Approximate values: calculated results with some random noise added.

When interstitial Al diffusion in ordered ferroelectric HZO (No. 7, triply positive) is treated with approximate r2SCAN, the upper limit on E_mig for 3D diffusion is about 3.2 eV.
The minimum energy found with respect to the nearest pair for charge -2 and defect–defect distance 5.45 Å for Cd on Ga's site next to Zn on Ga's site in zinc-blende GaP (F-43m), according to approximate r2SCAN, is about 0.14 eV.
With the approximate HSE06 functional, the segregation energy from bulk Ge for In_Ge or In_Si at the Ge/Si₀.₂₅Ge₀.₇₅(001) heterointerface (1.59×10¹⁴ per cm²) (remark: the alloy is an ordered stand-in) works out to 0.03 eV.
The short answer is that the approximate PBE0 (-2/-4) level relative to the valence band maximum for a nearest-neighbor V_O–Mg_Hf pair in ferroelectric orthorhombic hafnia is about 6.21 eV.
For the pairing energy ((Hf_Ge-V_O) (q = 0) from Hf_Ge (q = 0) + V_O (q = 0), positive = bound) for Hf on Ge's site next to a vacancy of O in α-quartz GeO2 (P3121), the approximate HSE06 value is about -0.19 eV.
For a nearest-neighbor V_Si–Cl_C pair in 4H-silicon carbide, the (0/-1) level relative to the valence band maximum at the approximate HSE06 level of theory is about 1.93 eV.
Our approximate r2SCAN estimate of the energy at the As site in bulk In₀.₂₅Ga₀.₇₅As relative to the main interface site for the Sb-on-As substitutional defect at the interface of In₀.₂₅Ga₀.₇₅As on (001)-oriented GaAs (1.56×10¹⁴ per cm²) is 0.1 eV.
For the Si₀.₅Ge₀.₅/Si(111) heterojunction with Pb on an interfacial Ge or Si site (0.65×10¹⁴ per cm²) (remark: the alloy is an ordered stand-in), the approximate r2SCAN band offset shift (Si₀.₅Ge₀.₅ − Si) is 0.0 eV.
The approximate r2SCAN+rVV10 with HSE06 band edges result for the ΔE_v (Ca₂Sn relative to RbN₃) of the Ca₂Sn (101)/RbN₃ (101) interface is 4.6 eV.
Approximate HSE06 | B_Ge or B_Si at the Ge/Si₀.₂₅Ge₀.₇₅(001) heterointerface (1.59×10¹⁴ per cm²) (remark: the alloy is an ordered stand-in) | partition energy ΔE (in Ge − in Si₀.₂₅Ge₀.₇₅) | -0.07 eV
The approximate PBE0 functional places the (+3/+1) level relative to the valence band maximum for a nearest-neighbor Liᵢ–C_O pair in monoclinic gallium(III) oxide (remark: the host may rearrange around C_O–Li_i(+3)) at 2.51 eV.
